Surrogate-model predictions

Crystal; Space group; System; Functional; Remark; Result
germanium; -; Zn at a Ge site paired with an extra, interstitial Li atom; estimated HSE06; -; equilibrium binding energy at the conduction band's bottom 0.71 eV
wurtzite GaN; P63mc; substitutional tin on the gallium sublattice paired with a nickel atom at an interstitial site; estimated HSE06; -; equilibrium binding energy at the conduction band's bottom 0.05 eV
3C-SiC; F-43m; substitutional Ta on the Si site and Ge substituting for Si side by side; estimated HSE06; -; binding energy (positive if they attract) (Fermi level at the valence band's top) -0.04 eV
quartz-type GeO2; -; Mn in interstitial configuration in the +3 charge state; surrogate r2SCAN; -; energy barrier for diffusion (excluding formation) 0.38 eV
HfO2; -; interstitial In atoms with charge +1, polar orthorhombic; ML-predicted r2SCAN; -; activation energy for migration 1.62 eV
Si-I; -; Au on Si's site next to Cr on Si's site; ML-HSE06; -; fixed-charge binding energy for Au_Si(-1) + Cr_Si(0) → Au_Si–Cr_Si(-1) 1.24 eV
tetragonal rutile SnO2; -; 1NN complex of a single Ta atom replacing Sn with Sr at a site normally held by Sn; ML-HSE06; -; energy released by the reaction Sr_Sn(-2) + Ta_Sn(+1) → Sr_Sn–Ta_Sn(-1) 1.26 eV
crystalline InGaZnO4, with Ga and Zn ordered in rows; -; As atom occupying a Ga site paired with Ca at a Ga site; estimated HSE06; -; reaction energy gain for As_Ga(+2) + Ca_Ga(-1) → As_Ga–Ca_Ga(+1) 0.92 eV
Si3N4; P63/m; gold migration by the interstitial mechanism, β-phase, charge 0; ML-predicted r2SCAN; -; long-range migration barrier 0.24 eV
zinc-blende SiGe; F-43m; Be on Ge's site next to Co on Si's site, an ordered alloy; ML-predicted HSE06; -; charge-neutral pair binding energy 1.02 eV
cubic In2O3; -; substitutional Ti on the In site adjacent to Mo occupying one In site; ML-HSE06; shallow levels aren't counted; transition level above valence band (+3/+2) 2.07 eV
monoclinic ZrO2; -; first-neighbour pair formed by the S_O substitutional defect and substitutional Al on the Zr site; estimated HSE06; -; binding energy (attraction positive) for Al_Zr(-1) + S_O(+6) → Al_Zr–S_O(+5) 3.43 eV
AlN; P63mc; +5 state of mobile interstitial Ta, wurtzite; ML-HSE06; -; migration barrier 2.21 eV
zircon, ZrSiO4; -; +2 state of interstitial Sr; ML-predicted HSE06; -; migration barrier 0.38 eV
fluorite CaF2; -; substitutional Na on the Ca site as a nearest neighbour of S substituting for F; estimated HSE06; shallow levels aren't counted; -1/-2 charge-state transition energy above the VBM 5.2 eV
α-quartz SiO2; P3221; N on O's site next to interstitial O; estimated HSE06; -; binding energy (positive if they attract) (Fermi level at mid-gap) 1.98 eV
Si2N2O; Cmc21; Sn in interstitial configuration in charge state +2, orthorhombic; surrogate r2SCAN; -; activation energy for migration 0.96 eV
rhombohedral LaAlO3; R-3c; Mo_La-C_i complex; ML-predicted HSE06; shallow levels aren't counted; transition level for +1/0 relative to the VBM 3.36 eV
rock-salt MgO; -; 1NN complex of a single Li interstitial with interstitial Cr; estimated HSE06; shallow levels aren't counted; location of ε(+3/+2) above the valence band edge 2.75 eV
rutile (TiO2); -; single Si atom replacing O immediately neighbouring the N-on-O substitution; surrogate HSE06; shallow levels aren't counted; thermodynamic +8/+5 level above the valence band 1.09 eV
HfZrO4; Pc; As_Zr substitution paired with an extra, interstitial iron atom, an ordered alloy; surrogate HSE06; -; energy lowering upon pairing, As_Zr(+1) + Fe_i(+1) → As_Zr–Fe_i(+2) 0.41 eV
alpha-Al2O3; R-3c; Li replacing an Al atom paired with W on the Al site; ML-estimated HSE06; -; binding energy of the -2 complex 0.18 eV
zinc-blende AlAs; -; one Zr atom in place of a host Al atom immediately neighbouring the Si_Al substitutional defect; surrogate HSE06; -; binding energy (attraction positive) for Si_Al(+1) + Zr_Al(0) → Si_Al–Zr_Al(+1) 0.1 eV
HfSiO4; I41/amd; Nb migration by the interstitial mechanism, zircon-type, charge +3; estimated r2SCAN; -; long-range migration barrier 0.65 eV